# Neural-network predictions for known or invented materials

We ran ML-DFT (r2SCAN) on orthorhombic RhIrSn2 (Pmn21) and found that its elastic shear modulus is 55 GPa.
When SrZrO3/LaSc0.75Ga0.25O3 on KNbO3(001) is calculated with an ML model of a dielectric-dependent hybrid with spin–orbit coupling (remark: this method failed a lab check), the electron barrier from SrZrO3 into LaGa0.25Sc0.75O3 is 1.0 eV.
We ran ML-r²SCAN with HSE06 band edges on NbB/InGaAs2(110) (remark: this method failed a lab check) and found that its n-SBH is -0.1 eV.
When the Sc2Si2O7(110)/Cu3Au(111) interface is calculated with ML-r²SCAN+rVV10 (remark: this method failed a lab check), the separation work is 0.7 J/m².
When the (10-1) surface of CsAc(SO4)2 (P21/m) is calculated with ML-DFT (r2SCAN), the surface energy is 0.3 J/m².
We ran ML-DFT (r2SCAN) on a-Zr0.77La0.23O1.885 (remark: a learned potential made the glass) and found that its static relative permittivity is 24.
We ran ML-DFT (r2SCAN) on ErNi2Ga3 (P6/mmm) (remark: 4f levels left out) and found that its predicted Eg is 0.0 eV.
When WGe2/Si(100), with interfacial Ba is calculated with ML-r²SCAN with HSE06 band edges (remark: this method failed a lab check), the n-SBH is 0.3 eV.
We ran ML-r²SCAN with HSE06 band edges on a vacancy on the O sublattice in trigonal Y3CuO5 (P31m) (in the growth limit that most favours this defect) (remark: further charges may be stable) and found that its formation energy ΔEf with the Fermi level at the center of the bandgap is 3.7 eV.
When Pnma Co2Si(001) on I-42d CuGaSe2(103) is calculated with ML-r²SCAN+rVV10 (remark: this method failed a lab check), the ideal work of separation (W_sep) is 1.9 J/m².
We ran ML-r²SCAN+rVV10 on a neutral vacancy on the As sublattice in tetragonal Cu2AuAsS4 (I-42m) (As-rich growth conditions) and found that its ΔEf is 2.1 eV.
When orthorhombic Sr9Bi2Te6 (Cmcm) is calculated with ML-r²SCAN+rVV10, the predicted Eg is 1.0 eV.
When tetragonal ScZrTb2P2 (I4mm) is calculated with ML-DFT (r2SCAN), the bulk modulus is 92 GPa.
When tetragonal TaIrAl2 (P4/mmm) is calculated with ML-DFT (r2SCAN), the plasma frequency ωp is 5.0 eV.
We ran ML-DFT (r2SCAN) on Ba/InAlP2(001) and found that its interfacial energy per unit area (γ_int) is -1.9 J/m².
When the Co(0001)–single-layer WSSe (Se side down) interface is calculated with ML-r²SCAN+rVV10 with HSE06 band edges (remark: this method failed a lab check), the n-SBH is 0.9 eV.
When rhombohedral Ca3Ag2InGe6 (R-3m) is calculated with ML-DFT (r2SCAN), the plasma frequency ωp is 3.1 eV.
We ran ML-DFT (r2SCAN) on hexagonal HfFe4Si (10-13) (P63mc) and found that its vacuum work function is 4.1 eV.
We ran ML-r²SCAN+rVV10 on the GdCI bilayer (remark: this method failed a lab check) and found that its work of adhesion (Wad) is 0.25 J/m².
When amorphous Si54Mg27Al15Ho4 oxide is calculated with ML-hybrid DFT (HSE06) (remark: a learned potential made the glass), the predicted energy gap including band tails is 5.5 eV.
When amorphous Si51Al27B14P8 oxide is calculated with ML-DFT (r2SCAN) (remark: a learned potential made the glass), the static relative permittivity is 4.4.
When BeP2 (I41/a) is calculated with ML-DFT (r2SCAN), the high-frequency relative permittivity is 9.
When the ZnO(11−20)/Pt3Sn(111) interface is calculated with ML-r²SCAN+rVV10 (remark: this method failed a lab check), the separation work is 1.4 J/m².
When the Cd(0001)–single-layer BiOI interface is calculated with ML-r²SCAN+rVV10 with HSE06 band edges (remark: this method failed a lab check), the n-SBH is -0.5 eV.
We ran ML-DFT (r2SCAN) on the SiO2/crystalline MoC interface (remark: a learned potential made the glass) and found that its unrelaxed interfacial separation energy per unit area is 0.7 J/m².
We ran ML-DFT (r2SCAN) on cubic Sr3Ni4Si4 (110) (I-43m) and found that its vacuum work function is 2.4 eV.
When rhombohedral Sr3B2O6 (R-3) is calculated with ML-hybrid DFT (HSE06), the high-frequency relative permittivity is 2.7.
When amorphous Nb83Mo17 oxide is calculated with ML-r²SCAN+rVV10 (remark: a learned potential made the glass), the Young's modulus E is 58 GPa.
We ran ML-DFT (r2SCAN) on orthorhombic Tm3Ni2Ga9 (Immm) (remark: 4f levels left out) and found that its predicted Eg is 0.0 eV.
When As2O2S (P-1) (at 300 K) is calculated with ML-r²SCAN+rVV10, the κ_lat without phonon-isotope scattering is 1.7 W/m-K.
When the HfO2/Ag3Zr interface, with 2 interfacial O atoms per nm² is calculated with ML-DFT (r2SCAN) (remark: a learned potential made the glass; this method failed a lab check), the effective gate work function φm,eff is 4.0 eV.
We ran ML-r²SCAN+U on monoclinic Ni5Se2O12 (C2) and found that its predicted Eg is 0.7 eV.